Values estimated by a neural network for possibly hypothetical materials (not first-principles results):

We ran ML-r²SCAN on Ga8Rh3La (R3m, no. 160) and found that its modulus of rigidity (G) is 57 GPa.
We ran ML-r²SCAN on Eu2TiO5 (Pnma) and found that its modulus of rigidity (G) is 64 GPa.
We ran ML-r2SCAN+U on NiAgBaF7 (C2, no. 5) and found that its modulus of rigidity (G) is 22.5 GPa.
We ran ML-PBEsol on Nb2Ge (I4/mcm, no. 140) and found that its modulus of rigidity (G) is 95 GPa.
We ran ML-r²SCAN on Fe2Sc2C (R-3m, no. 166) and found that its modulus of rigidity (G) is 55 GPa.
We ran ML-r²SCAN on Sc5Rh4Co (P4/mmm) and found that its modulus of rigidity (G) is 67 GPa.
When rubidium sesquioxide (R-3, no. 148) is calculated with ML-r²SCAN, the modulus of rigidity (G) is 9.8 GPa.
We ran ML-r²SCAN on Sc12Hf2Po4Te27 (Cc, no. 9) and found that its modulus of rigidity (G) is 15.5 GPa.